Compound; Space group; System; Theory; Percentage contribution of tunneling to thermal conductivity
Ag2MgGeS4; I-4; at 300 K; ML-r²SCAN; 22.9